Machine-learning estimates:

We ran ML-r2SCAN+rVV10 with HSE06 band edges on the Pd(111)/monolayer BiOBr junction (remark: this method failed a lab check) and found that its ΦBn is -0.18 eV.
When MgK₂GeSe₄ (P1) is calculated with ML-DFT-r2SCAN, the direction-averaged phonon thermal conductivity of the isotopically pure crystal at 300 K from the Boltzmann transport equation with r2SCAN is 0.58 W/(m·K).
We ran ML-RPBE on the (100) surface plane of NbHf₂ScGe₈ (Imm2) and found that its O adsorption energy (RPBE) is -1.30 eV.
We ran ML-r2SCAN+rVV10 on Y2Be3B6O15 (Cc) and found that its estimated band gap is 5.99 eV.
When interstitial hydrogen in InBiS₃ (Pnma) (in the growth that favours it most) is calculated with ML-r2SCAN+rVV10 with HSE06 band edges (remark: further charges may be stable), the formation energy (EF = Eg/2) is 0.61 eV.
We ran ML-r2SCAN+rVV10 with HSE06 band edges on tetragonal AgGaSe₂(110) covered by tetragonal Hf₂Si(101) (remark: this method failed a lab check) and found that its ΦBn is 0.21 eV.
When V₂Ti₃N₅ (P2/c) is calculated with ML-DFT-r2SCAN, the K0 is 275 GPa.
We ran ML-DFT-r2SCAN on PdGa5 on β-Ga2O3(001) and found that its interface energy is 0.93 J m⁻².
We ran ML-HSE06 with spin–orbit coupling on In₀.₃₇₅Al₀.₁₂₅Ga₀.₅As₀.₈₁₂₅P₀.₁₈₇₅/InP, (001) orientation, at the in-plane lattice constant of InAs₀.₂₅P₀.₇₅ (remark: this method failed a lab check) and found that its hole barrier from the first layer into the second layer is 0.40 eV.
We ran ML-DFT (LDA) on the (110) surface plane of Sn₁₂Co₂Cr₃Mg₃Hf₃ (P4mm) and found that its γ_surf is 1.11 J m⁻².
We ran ML-DFT-r2SCAN on the (110) surface plane of PaCuCs₂O₄ (Pmn2₁) and found that its IP is 2.44 eV.
We ran ML-PBE0 on Ta₂KRb₃Tl₂O₈ (P1) and found that its high-frequency dielectric constant is 2.85.
We ran ML-r2SCAN+rVV10 on NaMgScTe3 (C2/c) and found that its G is 20.4 GPa.
We ran ML-DFT-r2SCAN on the (110) surface plane of InPd₄Y (F-43m) and found that its vacuum work function is 4.05 eV.
We ran ML-DFT-r2SCAN on Sc₂NiO₄ (Pnma) and found that its high-frequency dielectric constant is 4.82.
When aluminum at the magnesium position in chalcopyrite MgGeAs₂ is calculated with an ML model of the study of a defect (r2SCAN, against HSE06's band edges) (remark: further charges may be stable), the defect formation enthalpy at mid-gap EF under the growth conditions most favourable to the defect is 0.45 eV.
We ran ML-DFT-r2SCAN on In₃Al₂La₃O₁₂ (R32) and found that its estimated band gap is 3.54 eV.
When Pd₄Li₃As (Ama2) is calculated with ML-DFT-r2SCAN, the estimated band gap is 0.00 eV.
We ran ML-r2SCAN+rVV10 with HSE06 band edges on interstitial hydrogen in cubic HgTe (F-43m) (in the growth that favours it most) (remark: further charges may be stable) and found that its formation energy (EF = Eg/2) is 1.23 eV.
When the (100) surface of Gd2Ir3Zr9 (P2/m) is calculated with ML-DFT-r2SCAN, the vacuum work function is 3.16 eV.
We ran ML-r2SCAN+U on NiMnSe₃H (Cmc2₁) and found that its K0 is 37.7 GPa.
We ran ML-r2SCAN+rVV10 on a learned potential's paths on selenium diffusion via vacancies in Hg₂TeSe (I-42d) (path: the easiest) and found that its activation energy for migration is 0.91 eV.
When amorphous Zn₁₃Ge₁₀As₇₇ is calculated with ML-r2SCAN+rVV10 (remark: a learned potential made the glass), the per-atom formation energy is -0.04 eV atom⁻¹.
We ran ML-r2SCAN+rVV10 on CuZn(110) on LaPO4(010) (monazite structure) (remark: this method failed a lab check) and found that its ideal work of separation (W_sep) is 0.51 J m⁻².
When trigonal MgCl₂(0001) on cubic SiGe(110), fit 2 is calculated with ML-r2SCAN+rVV10 with HSE06 band edges, the hole barrier from the film into the substrate is -4.00 eV.
We ran ML-r2SCAN+U on AlNaO₃ (Pm-3m) and found that its G is 102 GPa.
We ran ML-r2SCAN+rVV10 on Sn in dilute solid solution in Bi-II and found that its solution energy referenced to the solute's elemental chemical potential is 0.20 eV.
When amorphous 58ZrO₂–42GeO₂ (mol%) is calculated with ML-r2SCAN+rVV10 (remark: a learned potential made the glass), the modulus of elasticity in tension is 105 GPa.
We ran an ML model of a dielectric-dependent hybrid with spin–orbit coupling on SrTiO3/Ca0.5Pb0.5Sn0.5Ti0.5O3 on NaTa0.75Nb0.25O3(001) (remark: this method failed a lab check) and found that its hole barrier from the first layer into the second layer is -1.00 eV.
We ran ML-DFT-r2SCAN on largely disordered Zn3W on amorphous HfO2 (remark: a learned potential made the glass; this method failed a lab check) and found that its metal gate effective work function is 3.91 eV.
We ran ML-r2SCAN+rVV10 on monoclinic Ca₃WO₆(001) with a trigonal Ta₂C(0001) overlayer (remark: this method failed a lab check) and found that its separation work is 2.33 J m⁻².
We ran ML-r2SCAN+rVV10 on In₄ZnCdLi₄Se₄S₆ (P2₁/m) and found that its G is 17.2 GPa.